formula  symmetry  method  v_l [km/s]
Br5Al9  No. 166  ML-r²SCAN  3.54
Sc2Pt2GaAg3  Cm  ML-r²SCAN  4.03